{"formula": "Cu3BiRb2F11", "sg": "Cm, No. 8", "case": "absolute temperature 300 K", "xc": "ML-r2SCAN+U", "k_L (no isotope scattering) [W/m-K]": 0.74}